ML-r2SCAN with spin–orbit coupling predicts that Na6As4P8Pd3O36 (space group P-1) has a spin-splitting energy ΔE (CB) of 0.0 meV.